Learned estimates of DFT results for materials that may not exist (not first-principles results).

Compound & Method & Remark & Result \\
\hline
non-crystalline Y0.49Si0.47La0.04O0.867N0.578 & ML-HSE06 & a learned potential made the glass & predicted gap with tail states 4.14 eV \\
non-crystalline 80.2SiO2–17.4La2O3–2.4Al2O3 (mol%) & ML-r²SCAN & a learned potential made the glass & predicted gap with tail states 4.53 eV \\
non-crystalline Si0.55Al0.45O1.335N0.293 & ML-r²SCAN & a learned potential made the glass & predicted gap with tail states 3.76 eV \\
non-crystalline 87SiO2–13Sc2O3 (mol%) & ML-r²SCAN & a learned potential made the glass & predicted gap with tail states 4.41 eV \\
non-crystalline Si0.69Ta0.31O1.263N0.594 & ML-r²SCAN & a learned potential made the glass & predicted gap with tail states 2.42 eV \\
non-crystalline Mg0.52Si0.37Ca0.11O1.137N0.155 & ML-HSE06 & a learned potential made the glass & predicted gap with tail states 4.36 eV \\
non-crystalline Si26Ga51Te23 & ML-r²SCAN+D3 & a learned potential made the glass & predicted gap without tail states 1.43 eV \\
non-crystalline Ge28Se55S17 & ML-HSE06 & a learned potential made the glass & predicted gap without tail states 2.50 eV \\
amorphous La50Si43Sc7 oxide & ML-r²SCAN & a learned potential made the glass & predicted gap with tail states 4.50 eV \\
non-crystalline 40.7Al2O3–51.9SiO2–7.4Y2O3 (mol%) & ML-HSE06 & a learned potential made the glass & predicted gap with tail states 5.58 eV \\
amorphous Ge10Si18S41Se31 & ML-HSE06 & a learned potential made the glass & predicted gap without tail states 2.96 eV \\
non-crystalline 35.3Al2O3–52.9SiO2–11.8Sc2O3 (mol%) & ML-r²SCAN & a learned potential made the glass & predicted gap with tail states 4.30 eV \\
non-crystalline Ga34Se66 & ML-HSE06 & a learned potential made the glass & predicted gap without tail states 2.26 eV \\
non-crystalline 52.7La2O3–47.3SiO2 (mol%) & ML-r²SCAN & a learned potential made the glass & predicted gap with tail states 4.28 eV \\
non-crystalline Al0.77La0.23O1.091N0.273 & ML-r²SCAN & a learned potential made the glass & predicted gap with tail states 3.12 eV \\
non-crystalline 23.5Al2O3–46.9SiO2–29.6SrO (mol%) & ML-r²SCAN & a learned potential made the glass & predicted gap with tail states 4.31 eV \\
melt-quenched amorphous AlSiTiON (20.4 at.% Al, 14.2 at.% Si, 3.8 at.% Ti, 51.1 at.% O and 10.5 at.% N) & ML-HSE06 & a learned potential made the glass & predicted gap with tail states 3.58 eV \\
non-crystalline 26.6Al2O3–43.2SiO2–17.3Sc2O3–12.9MgO (mol%) & ML-HSE06 & a learned potential made the glass & predicted gap with tail states 5.51 eV \\
amorphous Si29Sr29Al24Mg18 oxide & ML-HSE06 & a learned potential made the glass & predicted gap with tail states 5.16 eV \\
non-crystalline 66.7SiO2–23.3Y2O3–10Sc2O3 (mol%) & ML-r²SCAN & a learned potential made the glass & predicted gap with tail states 4.57 eV \\
non-crystalline Ge24Si23S13Se40 & ML-r²SCAN+D3 & a learned potential made the glass & predicted gap without tail states 1.75 eV \\
non-crystalline Ge28Se61S11 & ML-r²SCAN+D3 & a learned potential made the glass & predicted gap without tail states 1.83 eV \\
amorphous As38Ga4Te23Se35 & ML-r²SCAN+D3 & a learned potential made the glass & predicted gap without tail states 1.31 eV \\
amorphous As87Sc13 oxide & ML-HSE06 & a learned potential made the glass & predicted gap with tail states 4.52 eV \\
non-crystalline Ta0.54Si0.28Mg0.18O1.791N0.199 & ML-r²SCAN & a learned potential made the glass & predicted gap with tail states 3.18 eV \\
amorphous La50Sb50 oxynitride with 20% N & ML-r²SCAN & a learned potential made the glass & predicted gap with tail states 2.57 eV \\
amorphous Ge33Ga16S51 & ML-r²SCAN+D3 & a learned potential made the glass & predicted gap without tail states 1.78 eV \\
amorphous Sc50Se50 oxynitride with 38% N & ML-HSE06 & a learned potential made the glass & predicted gap with tail states 3.39 eV \\
non-crystalline Si0.9Al0.1O1.254N0.464 & ML-r²SCAN & a learned potential made the glass & predicted gap with tail states 3.95 eV \\
non-crystalline Si23Sb17As20Se40 & ML-r²SCAN+D3 & a learned potential made the glass & predicted gap without tail states 1.57 eV \\
non-crystalline Si0.76Y0.16Ti0.08O1.041N0.586 & ML-r²SCAN & a learned potential made the glass & predicted gap with tail states 2.32 eV \\
amorphous Ge23As20Ga8Se39Te10 & ML-HSE06 & a learned potential made the glass & predicted gap without tail states 1.82 eV \\